# Output of a DFT surrogate (not first-principles results)

compound; theory; remark; static dielectric constant
amorphous Ga0.43Si0.34Y0.23O1.67; ML-r2SCAN; a learned potential made the glass; 10